# Estimates from a network trained on simulations

ML-r2SCAN+rVV10 with HSE06 band edges run on interface between Cd(0001) and SrF2(111) finished: n-type Schottky barrier height = 3.25 eV
ML-DFT-PBEsol run on Pd3PtGa4 (space group I4/mmm, tetragonal) finished: intrinsic resistivity at 300 K = 14.1 micro-ohm cm